crystal; method; remark; barrier height Φ_Bn [eV]
fcc Au (100) deposited on orthorhombic BaBr2 (001); ML-r2SCAN+rVV10 with HSE06 band edges; this method failed a lab check; 2.74
L10 NbIr (101) deposited on ferroelectric orthorhombic ZrO2 (210), lattice match 2; ML-r2SCAN+rVV10 with HSE06 band edges; this method failed a lab check; 1.47
TiSi2 (111) [Fddd] deposited on cubic Ag3PO4 (110); ML-r2SCAN+rVV10 with HSE06 band edges; this method failed a lab check; 0.28
cubic HfN (100) deposited on zinc-blende ZnTe (110); ML-r2SCAN+rVV10 with HSE06 band edges; this method failed a lab check; 1.02
Pm-3m ScAl3(110) on R3c Ag3AsSe3(11-20); ML-r2SCAN+rVV10 with HSE06 band edges; this method failed a lab check; 0.84
fcc Cu (111) deposited on orthorhombic Sr2Ta2O7 (010); ML-r2SCAN+rVV10 with HSE06 band edges; this method failed a lab check; 0.32
orthorhombic Pd3B (001) deposited on HgS (110) [F-43m]; ML-r2SCAN+rVV10 with HSE06 band edges; this method failed a lab check; -0.54
hexagonal WC (11-20) deposited on tetragonal BaTiO3 (100); ML-r2SCAN+rVV10 with HSE06 band edges; this method failed a lab check; 0.34
hexagonal Tc (10-10) deposited on cubic RbCaF3 (100); ML-r2SCAN+rVV10 with HSE06 band edges; this method failed a lab check; 2.74
rhombohedral PdCoO2 (0001) deposited on tetragonal AgTaF6 (102); ML-r2SCAN+rVV10 with HSE06 band edges; this method failed a lab check; 2.57
hexagonal Ti2AlC (0001) deposited on hexagonal YN (0001)A, lattice match 2; ML-r2SCAN+rVV10 with HSE06 band edges; this method failed a lab check; 0.86
orthorhombic Cu2SnTe3 (010) deposited on SiO2 (110) [I-42d]; ML-r2SCAN+rVV10 with HSE06 band edges; this method failed a lab check; 3.35
orthorhombic YSi (111) deposited on cubic Y3Al5O12 (110); ML-r2SCAN+rVV10 with HSE06 band edges; this method failed a lab check; 1.63
Pm-3m FeNi3(100) on R3m GeTe(11-20); ML-r2SCAN+rVV10 with HSE06 band edges; this method failed a lab check; 0.44
orthorhombic Mo2C (101) deposited on cubic ZnSe (110); ML-r2SCAN+rVV10 with HSE06 band edges; this method failed a lab check; 0.73
hexagonal Re (10-10) deposited on rhombohedral RbLaO2 (0001); ML-r2SCAN+rVV10 with HSE06 band edges; this method failed a lab check; 4.14